At the ML-r2SCAN and HSE06 level, EuBi2O4Br [P4/mmm] shows an ε∞ of 5.17.
According to ML-r2SCANh, NbCrGe₂Te₂S₁₀N₂ [P1̄] has an ε∞ of 6.52.
According to ML-r2SCAN, Ba₄SrMg₇O₁₂ (barium strontium magnesium oxide) [P4̄2₁m] has an ε∞ of 3.40.
According to ML-HSE06, CrSbS₄ [C2/m] has an ε∞ of 8.0.
At the ML-HSE06 level, Ag2InGaSe4 [I-4] shows an ε∞ of 7.07.
According to ML-r2SCAN, La6AmO12 [R-3] has an ε∞ (r2SCAN) of 4.73.
According to ML-r2SCAN and HSE06, Y₃ZnFeO₇ (yttrium zinc iron oxide) [Cmcm] has an ε∞ of 4.14.
According to ML-r2SCAN, LaRhSe₃ (lanthanum rhodium selenide) [Pnma] has an ε∞ (r2SCAN) of 16.2.
According to ML-r2SCANh, Zn₂SnGeP₄ [P1̄] has an ε∞ of 9.9.
At the ML-r2SCAN level, Hf₂GeN₄ [P4₁22] shows an ε∞ (r2SCAN) of 8.7.
At the ML-r2SCAN level, Ba₃Al₂P₄ (barium aluminum phosphide) [C2/c] shows an ε∞ (r2SCAN) of 7.63.
According to ML-r2SCAN, Dy2ScInO6 [P21/c] has an ε∞ (r2SCAN) of 4.28.
At the ML-r2SCAN level, BaBe2Si3O9 [P-1] shows an ε∞ of 2.76.
At the ML-r2SCAN level, GeSi₆N₄ [P2₁] shows an ε∞ of 7.49.
According to ML-HSE06, TbSc₂In₉P₁₂ (terbium scandium indium phosphide) [P4̄n2] has an ε∞ of 8.6.
At the ML-r2SCAN level, K4BeSbP [Cm] shows an ε∞ (r2SCAN) of 4.58.
At the ML-HSE06 level, Hg2Mg2OF6 [Fd-3m] shows an ε∞ of 2.81.
According to ML-HSE06, CsCdI3 [Pnma] has an ε∞ of 4.03.
At the ML-r2SCAN level, Li₄PdZrO₆ (lithium palladium zirconium oxide) [C2] shows an ε∞ (r2SCAN) of 4.87.
According to ML-r2SCAN, AuSbS₃ [Pnma] has an ε∞ (r2SCAN) of 10.8.
At the ML-r2SCAN level, HfNb₆RuS₆O₆ [R3̄] shows an ε∞ (r2SCAN) of 12.4.
At the ML-r2SCAN and r2SCAN+rVV10 level, CdIn₂Te₃Se [P1] shows an ε∞ of 8.1.
At the ML-r2SCANh level, Sr3TaO5 [P21] shows an ε∞ of 4.10.
At the ML-HSE06 level, Eu₃Hf₇CuWO₂₂ [Cc] shows an ε∞ of 4.75.